These calculated values have been blurred a little, so none is exact.

Turning to a Σ5(310) grain boundary in Mo with C in hole 1, the approximate r2SCAN (VASP, on a learned potential's structure, cutoff ev: 450, mesh ang: 32, semicore: True) grain boundary segregation energy per defect amounts to about -2.7 eV.
Estimated conduction-band edge of HfS3 above that of BiVO4 for monoclinic HfS3(001) grown on monoclinic BiVO4(010) (approximate r2SCAN+rVV10 with HSE06 band edges): about 0.0 eV.
For Ge in place of Al, Ga or In at the interface of In0.5Al0.5As on In0.5Ga0.5As(001) (1.44×10¹⁴ per cm²), the approximate r2SCAN dopant energy at the interface relative to that in bulk In0.5Ga0.5As is about 0.00 eV.
Q: What is the approximate HSE06 E_bind for Ge_Al (q = +1) + Vac_Al (q = -2) → (Ge_Al-Vac_Al) (q = -1) (isolated defects minus complex) for a Ge–vacancy defect pair (Ge_Al–Vac_Al) in AlN (remark: v_Al can rearrange into a lower defect)? A: 1.1 eV.
Here the E_bind for neutral defects (isolated defects minus complex) for Cl on Se's site next to interstitial H in zinc-blende ZnSe (F-43m) is given by approximate HSE06 as about 2.14 eV.
Property: free energy of grain boundary segregation; system: yttrium in cobalt at 450 K; approximate r2SCAN value: about -2.3 eV.
Note on monoclinic Ba3P14(010) grown on orthorhombic Ca3AsN(100): valence-band edge of Ba3P14 above that of Ca3AsN with approximate r2SCAN+rVV10 with HSE06 band edges is -0.41 eV.
Based on approximate HSE06 + spin-orbit coupling, the valence-band edge of In0.0625Al0.8125Ga0.125As0.3125Sb0.6875 above that of In0.4375Al0.1875Ga0.375As0.9375Sb0.0625 for the In0.0625Al0.8125Ga0.125As0.3125Sb0.6875–In0.4375Al0.1875Ga0.375As0.9375Sb0.0625 heterointerface grown on InP(001) is estimated at about 0.38 eV.
At the approximate r2SCAN level, the solute-vacancy binding energy (positive when binding is favorable) for Vac_Au-mediated Sn_Au diffusion in Au is 0.22 eV.
Approximate r2SCAN energy difference ΔE for In-site substitution in the first InP atomic layer, measured from the main interface site for substitutional Zn on the Al or In site at the In0.5Al0.5As/InP(001) heterointerface (1.43×10¹⁴ per cm²): -0.01 eV.
The approximate r2SCAN+rVV10 with HSE06 band edges value of the conduction-band edge of As2Te3 above that of AlP for C2/m As2Te3(001) on F-43m AlP(100) is about -0.52 eV.
The approximate r2SCAN 3D migration barrier for interstitial Cl (Cl_i) diffusion in ZnSe (q=+1) is about 0.86 eV.
Here the solute-vacancy binding energy (positive when binding is favorable) for Pd migration by the vacancy mechanism in Ag (Fm-3m, fcc, on Ag's site, paired with a vacancy of Ag) is given by approximate r2SCAN as about 0.0 eV.
Question: For S on N's site next to Zr on Al's site in wurtzite AlN (P63mc), what is the E_bind for S_N (q = +1) + Zr_Al (q = 0) → (S_N-Zr_Al) (q = +1) (isolated defects minus complex) in approximate HSE06? Answer: 0.58 eV.
